Estimated by a model fitted to DFT

Compound & Space group & System & Method & Remark & Result \\
\hline
aluminum arsenide & F$\bar{4}$3m, No. 216 & vacancy-mediated W diffusion on the Al sublattice, zinc-blende, neutral & ML-hybrid DFT (HSE06) & - & migration barrier 2.17 eV \\
wurtzite gallium nitride & - & vacancy-F pair (V$_\text{N}$–F$_\text{i}$) & ML-hybrid DFT (HSE06) & shallow levels aren't counted & transition level above valence band (+2/0) 1.19 eV \\
2H-WS2 & P63/mmc & C on S's site next to Sc on W's site & ML-predicted hybrid DFT (HSE06) & - & binding energy (positive if they attract) (between neutral defects) 0.59 eV \\
h-boron nitride & P6$_{3}$/mmc, No. 194 & Ta-O pair (Ta$_\text{B}$–O$_\text{i}$) & ML-hybrid DFT (HSE06) & - & binding energy (positive if they attract) (Ta_B(+1) + O_i(0) → Ta_B–O_i(+1)) 2.77 eV \\